Estimates, from a fitted model

Columns: ML-estimated lattice constant a [Å]; ML-estimated indentation hardness [GPa]; ML-estimated bulk modulus [GPa]; ML-estimated polycrystalline Young's modulus [gigapascals]
intermetallic Hf<sub>0.9</sub>Ta<sub>0.1</sub> (Im-3m) = 6.5 1.95 102 99
intermetallic YbCd<sub>7</sub>Au<sub>3</sub> (R-3c) = 10.5 2.39 75 72
IrSn<sub>0.21</sub>Se<sub>1.79</sub> (iridium tin selenide) (Pa-3) = 7.8 5.7 132 133
Na<sub>3</sub>LuCl<sub>6</sub> (sodium lutetium chloride) (P-31c) = 8.6 0.70 19.9 25.4
I4/mmm KSr4AuC4O4 = 5.59 4.63 58 68
EuIrP<sub>3</sub> (europium iridium phosphide) (I4mm) = 6.5 7.6 121 146
P6/mmm Tb0.25Dy0.75Cr6Ge6 = 5.40 6.9 129 205
P6/mmm CeHg3Fe2 = 5.82 2.75 78 77
Ta<sub>1.9</sub>K<sub>0.1</sub>Sr<sub>2</sub>S<sub>7</sub> (tantalum potassium strontium sulfide) (Fd-3m) = 9.8 2.82 52 67
intermetallic SmCoCu (Fd-3m) = 6.7 4.69 89 79
P-3m1 Hf6Mg3O11 = 6.7 14.2 172 232
P4/mbm Eu<sub>6</sub>CdAl<sub>7</sub>Fe<sub>2</sub>Ge<sub>4</sub> = 9.0 4.46 62 97
Ba<sub>0.84</sub>Cs<sub>0.16</sub>Fe<sub>2</sub>As<sub>2</sub> (barium cesium iron arsenide) (I4/mmm) = 3.98 3.64 63 90
Fm-3m TbAuCu2 = 6.22 3.54 102 93
intermetallic Ce<sub>6.4</sub>Al<sub>6.6</sub>Pt (P6<sub>3</sub>/mmc) = 7.9 4.04 63 86
Al<sub>2</sub>P (aluminum phosphide) (I4/mmm) = 4.09 3.90 75 101